Machine-learning estimates, not calculations

{"compound": "Al2O3", "space_group": "R-3c", "system": "C hopping via vacancies, corundum, on Al's site, paired with a vacancy of Al, charge -2", "method": "ML-r2SCAN", "long-range migration barrier [eV]": 2.57}
{"compound": "AlN", "space_group": "P63mc", "system": "+2 state of interstitially diffusing Hf, wurtzite", "method": "ML-estimated r2SCAN", "migration barrier [eV]": 1.89}
{"compound": "TiC", "space_group": "Fm-3m", "system": "Ru migration by the vacancy mechanism, rock-salt, on Ti's site, paired with a vacancy of Ti", "method": "ML-predicted r2SCAN", "migration barrier [eV]": 4.46}
{"compound": "SiC", "space_group": "P63mc", "system": "migration of interstitial Mn, 4H, charge +2", "method": "surrogate r2SCAN", "energy barrier for diffusion (excluding formation) [eV]": 2.74}
{"compound": "CdTe", "space_group": "F-43m", "system": "0 state of Pt interstitial, zinc-blende", "method": "surrogate r2SCAN", "diffusion barrier [eV]": 0.59}
{"compound": "NiSi", "system": "Cd_Si with a neighbouring V_Si, orthorhombic", "method": "ML-estimated r2SCAN", "activation energy for migration [eV]": 1.95}
{"compound": "AlAs", "space_group": "F-43m", "system": "vacancy-assisted O on As sites (with V_As) with charge 0, zinc-blende", "method": "surrogate r2SCAN", "migration barrier [eV]": 2.5}
{"compound": "YF3", "system": "Cu on interstitial sites carrying total charge +2, orthorhombic", "method": "ML-predicted r2SCAN", "migration energy [eV]": 1.56}